According to ML-r2SCAN+rVV10, Pbca ZnSb(100) on Fm-3m Co(111) (remark: this method failed a lab check) has a W_sep of 2.23 J/m^2. At the ML-r2SCAN+rVV10 level, a Nb₃B₂(100)/Pb₂ZrTiO₆(100) [perovskite (110)] junction (remark: this method failed a lab check) shows a W_sep of 2.89 J/m^2. According to ML-r2SCAN+rVV10, a Si₂N₂O(110)/Ag₂SrPdSe₄(001) [I222] junction (remark: this method failed a lab check) has a W_sep of 1.05 J/m^2. According to ML-r2SCAN+rVV10, F-43m BeSe(110) on I4/mcm CuAl2(211) (remark: this method failed a lab check) has a W_sep of 0.82 J/m^2. At the ML-r2SCAN+rVV10 level, a KCl(110)/MnPt(101) junction (remark: this method failed a lab check) shows a W_sep of 0.62 J/m^2. According to ML-r2SCAN+rVV10, a Pt(100)/SrTl(110) junction (remark: this method failed a lab check) has a W_sep of 3.31 J/m^2. According to ML-r2SCAN+rVV10, a FeCo(110)/LaOS(201) junction (remark: this method failed a lab check) has a W_sep of 1.81 J/m^2. According to ML-r2SCAN+rVV10, a CaF₂(110)/AlPO₄(101̄0) junction (remark: this method failed a lab check) has a W_sep of 0.90 J/m^2. According to ML-r2SCAN+rVV10, a TiS₃(001)/CaS(100) junction (remark: this method failed a lab check) has a W_sep of 0.36 J/m^2. At the ML-r2SCAN+rVV10 level, a RbN₃(001)/LaSe(100) junction (remark: this method failed a lab check) shows a W_sep of 0.69 J/m^2. According to ML-r2SCAN+rVV10, a Na₂S₅(011)/ThCu₂P₂(0001) junction (remark: this method failed a lab check) has a W_sep of 0.48 J/m^2. According to ML-r2SCAN+rVV10, a trigonal SiO₂(101̄0)/TiC(100) junction (remark: this method failed a lab check) has a W_sep of 2.41 J/m^2. According to ML-r2SCAN+rVV10, a Nb₃Pt(110)/As₂Se₃(010) junction (remark: this method failed a lab check) has a W_sep of 3.34 J/m^2. At the ML-r2SCAN+rVV10 level, a BaMg₂Sb₂(0001)/Cu(110) junction, coincidence cell 4 (remark: this method failed a lab check) shows a W_sep of 1.79 J/m^2. At the ML-r2SCAN+rVV10 level, a V(110)/CoAl₂O₄(110) junction (remark: this method failed a lab check) shows a W_sep of 2.75 J/m^2. According to ML-r2SCAN+rVV10, R-3c LaAlO3(10-14) on Pm-3m LaPd3(110) (remark: this method failed a lab check) has a W_sep of 1.89 J/m^2. According to ML-r2SCAN+rVV10, a Cs₂GeF₆(111)/Cu₃TaS₄(110) junction (remark: this method failed a lab check) has a W_sep of 0.33 J/m^2. According to ML-r2SCAN+rVV10, Fm-3m ZrN(100) on P-4m2 AlInAs2(001) [zincblende (100)] (remark: this method failed a lab check) has a W_sep of 1.24 J/m^2. According to ML-r2SCAN+rVV10, R3m MoS2(0001) on Pm-3m Sc3InN(110) (remark: this method failed a lab check) has a W_sep of 1.48 J/m^2. According to ML-r2SCAN+rVV10, a Mo₂B(101)/Si(100) junction, coincidence cell 3 (remark: this method failed a lab check) has a W_sep of 3.78 J/m^2. According to ML-r2SCAN+rVV10, a K(100)/tetragonal GeO₂(100) junction (remark: this method failed a lab check) has a W_sep of 1.19 J/m^2. According to ML-r2SCAN+rVV10, a Rb₂O(100)/LaBi(100) junction (remark: this method failed a lab check) has a W_sep of 0.28 J/m^2. At the ML-r2SCAN+rVV10 level, a SrMg₂As₂(0001)/Ca₂PI(0001) junction (remark: this method failed a lab check) shows a W_sep of 0.23 J/m^2. According to ML-r2SCAN+rVV10, a Ba₂TiSi₂O₈(100)/Ca₂Sn(001) junction (remark: this method failed a lab check) has a W_sep of 1.13 J/m^2.